Surrogate-model predictions

Calculations on ThOS (001) (P4/nmm) deposited on ZnIn2Se4 (001) (I-4) with surrogate r²SCAN+rVV10 yield a separation work of 0.9 J m-2.

With surrogate r²SCAN+rVV10, we obtain for Ir3Si (101) (I4/mcm) deposited on AlGaN2 (010) (Pmc2_1) [wurtzite (10-10)] (remark: this method failed a lab check: work of separation) a separation work of 2.7 J m-2.

Calculations on Pt(001) on MgTiO3(10−14) (ilmenite structure) with surrogate r²SCAN+rVV10 (remark: this method failed a lab check: a work of adhesion's change between two substrates) yield an ideal work of separation (W_sep) of 1.2 J m-2.

Calculations on AlGaAs2 (100) (P-4m2) [zincblende (110)] deposited on Ba2ZnO3 (001) (C2/c) with surrogate r²SCAN+rVV10 yield a separation work of 1.7 J m-2.

Calculations on Ce(111) on C(0001) (graphite structure) with surrogate r²SCAN+rVV10 (remark: this method failed its lab check) yield an ideal work of separation (W_sep) of 0.6 J m-2.

Calculations on Rh (111) deposited on PtSi (111) with surrogate r²SCAN+rVV10 (remark: this method has passed no lab check, and failed one on pairs that react) yield an ideal work of separation (W_sep) of 3.8 J m-2.

With surrogate r²SCAN+rVV10, we obtain for AuZn (110) (Pm-3m) deposited on CaO (100) (Fm-3m) (remark: this method failed a lab check: work of separation) a separation work of 0.9 J m-2.

With surrogate r²SCAN+rVV10, we obtain for PbS (100) (Fm-3m) deposited on Ga4GeO8 (20-1) (C2/m) a separation work of 0.4 J m-2.